compound  space group  functional  electrical resistivity at 300 K [uOhm cm]
WNb3  Fm-3m, cubic  ML-r²SCAN  10.9
Sc6Rh5  Immm  ML-PBEsol  10.7
Pt6NiCoAl2Dy3  P21/m, monoclinic  ML-r²SCAN  39.2
Pb2Y  I4/mmm, tetragonal  ML-r²SCAN  24.1
TiSbSe4  C2/m, monoclinic  ML-PBEsol  69
Pd9Sn2Al9Ti4  I4, tetragonal  ML-r²SCAN  49
Rh4NbTiMg4  Cmmm, orthorhombic  ML-r²SCAN  22.3
Al3ZnCuCa  P-6m2, hexagonal  ML-r²SCAN  12.1
CuAlHf10SN3  P3m1, trigonal  ML-PBEsol+SOC  104
AlAuCa  Pnma, orthorhombic  ML-r²SCAN  21.9
Sc4AuC3  P-31m  ML-PBEsol  50
Mo4AlN5  Cm, monoclinic  ML-r²SCAN  62
AlZr2Si3  Amm2, orthorhombic  ML-r²SCAN  22.2
CoFe4  P-3m1, trigonal  ML-PBEsol  5.5
Ti2Th2Sb3P  R-3m, rhombohedral  ML-r²SCAN  53
ThCu  Cmcm  ML-PBEsol+SOC  42.0